Estimates from a network trained on simulations for known or invented materials (not simulated directly)

Task: estimate the ML-r2SCAN+rVV10 result for La5Y5Al4In6S20 (P2/m, No. 10).
Answer: κ_L,min 0.60 W m⁻¹ K⁻¹

Task: estimate the ML-DFT (r2SCAN) result for La2Ni3TbP4 (P-4m2) (remark: probably metallic, and in good metals electrons carry most of the heat).
Answer: κ_L,min 0.9 W m⁻¹ K⁻¹